Surrogate-model predictions

Calculations on Ag(111) on SnO2-ended BaSnO3(001) (cubic perovskite structure) with estimated r2SCAN+rVV10 (remark: this method failed a lab check: a work of adhesion's change between two substrates) yield an interface separation energy of 1.2 J/m2. Calculations on P-6m2 WC(10-10) on Pm-3m ScPd3(100) with estimated r2SCAN+rVV10 yield a work of separation per unit area of 4.6 J/m2. With estimated r2SCAN+rVV10, we obtain for the interface between Sr(001) and SnO2(101) (remark: this method failed a lab check: a work of adhesion's change between two substrates) an interface separation energy of 2.96 J/m2. With estimated r2SCAN+rVV10, we obtain for hexagonal CuS(0001) grown on rhombohedral RbLuO2(0001) (remark: this method failed a lab check: work of separation) a work of separation per unit area of 0.75 J/m2. Calculations on cubic V(110) grown on cubic SrO(100) with estimated r2SCAN+rVV10 (remark: this method failed a lab check: work of separation) yield a work of separation per unit area of 1.2 J/m2. With estimated r2SCAN+rVV10, we obtain for the interface between La(111) and MgCO3(10−14) (remark: this method failed a lab check: a work of adhesion's change between two substrates) an interface separation energy of 0.63 J/m2. With estimated r2SCAN+rVV10, we obtain for Rh(111) on OsB2(110) (ruthenium diboride structure) (remark: this method has passed no lab check, and failed one on pairs that react) an interface separation energy of 4.52 J/m2. With estimated r2SCAN+rVV10, we obtain for tetragonal SmSF(001) grown on cubic Ge(110) a work of separation per unit area of 0.79 J/m2. Calculations on orthorhombic Co2Si(001) grown on cubic LaPt2(111) with estimated r2SCAN+rVV10 yield a work of separation per unit area of 3.28 J/m2. Calculations on cubic Ni(110) grown on tetragonal Gd2BiO2(101) with estimated r2SCAN+rVV10 yield a work of separation per unit area of 2.21 J/m2. Calculations on cubic ScPt(110) grown on rhombohedral RbHoO2(0001) with estimated r2SCAN+rVV10 (remark: this method failed a lab check: work of separation) yield a work of separation per unit area of 0.35 J/m2. With estimated r2SCAN+rVV10, we obtain for Fm-3m NiSi2(110) on Pnnm NiSb2(101) a work of separation per unit area of 1.29 J/m2. Calculations on rhombohedral PtCoO2(01-12) grown on rhombohedral Y2C(0001) with estimated r2SCAN+rVV10 yield a work of separation per unit area of 3.98 J/m2. Calculations on hexagonal WC(10-11) grown on hexagonal Pt2Si3(10-10) with estimated r2SCAN+rVV10 yield a work of separation per unit area of 3.25 J/m2. With estimated r2SCAN+rVV10, we obtain for P63/mmc Pm(0001) on Pa-3 RuTe2(100) (remark: this method failed a lab check: work of separation) a work of separation per unit area of 2.51 J/m2. Calculations on trigonal NiTe2(0001) grown on hexagonal ZnS(0001)A with estimated r2SCAN+rVV10 (remark: this method failed a lab check: work of separation) yield a work of separation per unit area of 0.31 J/m2. Calculations on tetragonal Ti4O5(100) grown on tetragonal Th2N2Te(101) with estimated r2SCAN+rVV10 (remark: this method failed a lab check: work of separation) yield a work of separation per unit area of 2.05 J/m2. Calculations on the interface between In(101) and WO2(111) with estimated r2SCAN+rVV10 (remark: this method has passed no lab check, and failed one on pairs that react) yield an interface separation energy of 1 J/m2. With estimated r2SCAN+rVV10, we obtain for TaN(11-20) (P-62m) grown on cubic NbRh3(110) a work of separation per unit area of 3.24 J/m2. With estimated r2SCAN+rVV10, we obtain for the interface between Ni(111) and Nb2C(0001) (remark: this method has passed no lab check, and failed one on pairs that react) an interface separation energy of 5.29 J/m2. Calculations on Fm-3m Pd(100) on Pm-3m UO3(100) with estimated r2SCAN+rVV10 (remark: this method failed a lab check: work of separation) yield a work of separation per unit area of 1.15 J/m2. Calculations on orthorhombic VB(010) grown on trigonal BaMg2P2(10-11) with estimated r2SCAN+rVV10 (remark: this method failed a lab check: work of separation) yield a work of separation per unit area of 1.58 J/m2. Calculations on the interface between Cu(001) and La2SiO5(−101) with estimated r2SCAN+rVV10 (remark: this method failed a lab check: a work of adhesion's change between two substrates) yield an interface separation energy of 1.01 J/m2. Calculations on cubic CsCl(110) grown on tetragonal LaOF(100) with estimated r2SCAN+rVV10 yield a work of separation per unit area of 0.88 J/m2.